Estimated by a model fitted to DFT

polar orthorhombic HfO2, 1NN complex of C at a site normally held by O with substitutional Fe on the Hf site by surrogate HSE06 -> binding energy (positive if they attract) (C_O(+1) + Fe_Hf(-1) → C_O–Fe_Hf(0)) 1.9 eV
Hf0.5Zr0.5O2 in hafnia's polar orthorhombic form, with Hf and Zr in alternate (001) planes, nearest-neighbour pair of one Ga atom in place of a host Hf atom and one Lu atom in place of a host Zr atom by ML-estimated HSE06 -> E_B (neutral) 0.93 eV